Neural-network predictions for real and hypothetical materials (not first-principles results)

Q: What does ML-hybrid DFT (HSE06) give for SrYScO4 (P-62m)?
A: The estimated energy band gap is 4.63 eV.

Task: estimate the ML model of an optimally tuned hybrid result for NdHF₂ (P6₃/mmc) (remark: 4f levels left out).
Answer: estimated energy band gap 7.63 eV

Task: estimate the ML-DD-r²SCANH with spin-orbit coupling result for Mo₃Al₂Na₂SeO₁₆ (P1).
Answer: estimated energy band gap 6.34 eV

Q: What does ML-hybrid DFT (HSE06) give for GaHo₄S₃ (Pm3̄m) (remark: 4f levels left out)?
A: The estimated energy band gap is 0.00 eV.

Task: estimate the ML-DD-r²SCANH with spin-orbit coupling result for GaY₇Ba₇S₁₉ (P2₁).
Answer: estimated energy band gap 3.23 eV

Q: What does ML-hybrid DFT (HSE06) give for Ni₃ZrP (I4/mmm)?
A: The estimated energy band gap is 0.00 eV.

Task: estimate the ML-hybrid DFT (HSE06) result for C₆H₁₈Rh₃Cl₆N₃Si₃ (R3c).
Answer: estimated energy band gap 3.70 eV

Q: What does ML-hybrid DFT (HSE06) give for Mn₄Si₆S₃ (R3m)?
A: The estimated energy band gap is 0.07 eV.

Q: What does ML-hybrid DFT (HSE06) give for Y₂Te₂Se (R3̄m)?
A: The estimated energy band gap is 1.36 eV.

Task: estimate the ML-hybrid DFT (HSE06) result for Li3(SO3)(OH) (P1).
Answer: estimated energy band gap 6.53 eV

Task: estimate the ML-hybrid DFT (HSE06) result for Er₃OS₂F₃ (Cc) (remark: 4f levels left out).
Answer: estimated energy band gap 3.36 eV

Q: What does ML-hybrid DFT (HSE06) give for Ag6Mo2O9 (R-3m)?
A: The estimated energy band gap is 2.32 eV.

Task: estimate the ML-hybrid DFT (HSE06) result for TaSiSe (P4/nmm).
Answer: estimated energy band gap 0.00 eV

Task: estimate the ML-HSEsol result for AgZn2AlO4 (I-42m).
Answer: estimated energy band gap 2.06 eV

Task: estimate the ML-hybrid DFT (HSE06) result for Mg2PuTe4 (Cmmm).
Answer: estimated energy band gap 0.51 eV

Q: What does ML-GW (G0W0@HSE06) give for ScAs₂S₂ (R3̄m)?
A: The estimated energy band gap is 0.39 eV.